A fitted model's guesses (not calculations):

tetragonal Mn₂CoPt (space group P4/mmm) was studied in ML-r2SCAN, where its mean sound speed equals 3.3 km/s.
rhombohedral La₄SiSb₂ (space group R3) was studied in ML-r²SCAN+rVV10, where its mean sound speed equals 2.3 km/s.
Within ML-r2SCAN, MgNb2NS2 (space group P3m1) is found to have a mean sound speed of 4.3 km/s.
Within ML-r2SCAN, triclinic Li₃Ni₅O₁₀ (space group P1) is found to have a mean sound speed of 4.1 km/s.
Within ML-r2SCAN, tetragonal Ni₅SiSb (space group P4/mmm) is found to have a mean sound speed of 3.2 km/s.
Within ML-r2SCAN, tetragonal Y₃Mn₈Co₁₂Ir₄ (space group P4₂/n) is found to have a mean sound speed of 3.0 km/s.
Within ML-r2SCAN, monoclinic Lu₂HfO₅ (space group P2₁/c) is found to have a mean sound speed of 2.9 km/s.
Within ML-r2SCAN, Zr2MnIn (space group Pmma) is found to have a mean sound speed of 2.5 km/s.